Output of a DFT surrogate for materials that may not exist (not first-principles results):

Task: estimate the ML-DFT-HSE06 result for Rb4Ga6As2Se7S5 [Cc].
Answer: predicted energy gap 2.8 eV